Zr2Nb2Al (Immm) by ML-r²SCAN → plasma frequency 4.21 eV
ZnCu3Mg2 (P-3m1) by ML-r²SCAN → plasma frequency 8.16 eV
In8Pt2Au (Immm) by ML-r²SCAN → plasma frequency 5.34 eV
PtRhNb (Cmcm) by ML-r²SCAN → plasma frequency 4.22 eV
Ir6SrSi4 (P-6m2) by ML-r²SCAN → plasma frequency 3.18 eV
NiSbGe (P4/nmm) by ML-r²SCAN → plasma frequency 5.36 eV
Y2Al6BPt6 (P6/mmm) by ML-r²SCAN → plasma frequency 4.28 eV
Sn2NiScZrO (C2/m) by ML-r²SCAN → plasma frequency 3.17 eV
YZn2 (Fd-3m) by ML-r²SCAN → plasma frequency 4.43 eV
In2V4Ti3Se12S6 (F-43m) by ML-r2SCAN+rVV10 → plasma frequency 0.37 eV
IrFeTiHf (F-43m) by ML-r²SCAN → plasma frequency 4.03 eV
Hg3CdTe2S2 (C2) by ML-r2SCAN+rVV10 → plasma frequency 0.73 eV
MoNbAs2S4 (P2_1/m) by ML-r²SCAN → plasma frequency 2.61 eV
Al13Ge2IrPd7 (R-3c) by ML-r2SCAN, from the Fermi surface → mean plasma frequency 4.35 eV
Tl2Pt5 (R-3m) by ML-r²SCAN → plasma frequency 3.73 eV
Ca2AuGa2 (C2/m) by ML-r²SCAN → plasma frequency 3.37 eV
Mg2Au8Mn (Immm) by ML-r²SCAN → plasma frequency 5.48 eV
La14Mn7Co15Pt (Cmcm) by ML-r²SCAN → plasma frequency 1.49 eV
Ru3Zn7 (C2/m) by ML-r²SCAN → plasma frequency 3.36 eV
CoNiBi2O6 (P2_1/c) by ML-r2SCAN+U → plasma frequency 1.49 eV
Ti3AsPo3 (P2_1/m) by ML-r2SCAN+rVV10 → plasma frequency 1.96 eV
Mn2CuGa3Zr2 (P3m1) by ML-r²SCAN → plasma frequency 2.39 eV
La3AgGa2 (P4/mmm) by ML-r²SCAN → plasma frequency 3.27 eV
Rh2CoMn (Imma) by ML-r²SCAN → plasma frequency 4.55 eV
NdPrSb (I4/mmm) by ML-r²SCAN → plasma frequency 3.02 eV
Eu2ScAl2VBi3O18 (Pmm2) by ML-r²SCAN → plasma frequency 0.63 eV
Pd3RhLa2Sb4 (P-4m2) by ML-r²SCAN → plasma frequency 3.58 eV
SrBa2Mg2 (P21/m) by ML-r²SCAN → plasma frequency 2.00 eV
Ni2Fe2Ti5Ta3Sb2 (I-4m2) by ML-r²SCAN → plasma frequency 2.09 eV
Cu4Ti3 (R-3) by ML-r²SCAN → plasma frequency 2.12 eV
In3PtIr2Ba3 (R-3m) by ML-r²SCAN → plasma frequency 3.16 eV
Ir2CoTa3 (P4/mmm) by ML-r²SCAN → plasma frequency 5.70 eV